At the ML-r²SCAN level, an amorphous SiO2/HfO2 stack with an oxide layer whose cations are 75% lutetium and 25% europium (remark: a learned potential made the glass; this method failed a lab check; the HfO2 is largely crystalline) shows a threshold shift of -0.30 V.

According to ML-r²SCAN, C solute in Mo at 600 K has a free energy of segregation to grain boundaries of -2.3 eV.

According to ML-HSE, a chlorine-on-selenium substitution (Cl(Se)) in Nb2Se9 (#2) (remark: further charges may be stable) has a transition level above valence band (0/-1) of 0.6 eV.

According to ML-r²SCAN with HSE06 band edges, a zirconium antisite on the radium site (Zr(Ra)) in Ra2ZrO4 (#139) (remark: further charges may be stable) has a transition level above valence band (+1/0) of 4.4 eV.

According to ML-r²SCAN+rVV10, CsRb2Na4Sn4Sb5 (#5) has a bulk modulus of 18 GPa.

At the ML-r²SCAN level, Sr2Sc2O5 (#123) shows a mean electron effective mass of 0.7 electron masses.

According to ML-r²SCAN+rVV10, monolayer ZrS3 on TaC(100) has a unrelaxed work of separation of 0.8 J/m².

At the ML-r²SCAN+rVV10 level, amorphous tantalum barium niobium oxide (Ba/(Ta+Ba+Nb) = 0.35, Nb/(Ta+Ba+Nb) = 0.21) (remark: a learned potential made the glass) shows a formation energy of -3.2 eV/atom.

At the ML-HSE level, Ti3Fe5O12 (#9) shows an electronic permittivity of 5.8.

At the ML-r²SCAN with HSE06's shift level, amorphous Ge50Si32Ti18 oxide (remark: a learned potential made the glass; this method failed a lab check) shows a predicted Tauc gap of 5.0 eV.

At the ML-r²SCAN level, largely disordered PbBi on top of a-Al2O3 (remark: a learned potential made the glass) shows a unrelaxed work of separation of 0.3 J/m².

At the ML-r²SCAN, quasi-harmonic to first order level, Ca2Co7P4 (#31) shows a mean linear thermal expansion at 300 K by r2SCAN of 11 10⁻⁶/K.

According to ML-r²SCAN, Sr3La4Sn14 (#71) has a predicted band gap of 0.0 eV.

At the ML-r²SCAN level, HgZn15Sr16Te32(001) surface (#119) shows a surface energy of 0.4 J/m².

According to ML-r²SCAN+rVV10 with HSE06 band edges, Bi(0001) on tetragonal zirconia-structured ZrO2(001) has an electron barrier of 1.3 eV.

At the ML-r²SCAN level, Na3SbAs2Se6 (#71) shows a hole mass of 0.4 m_e.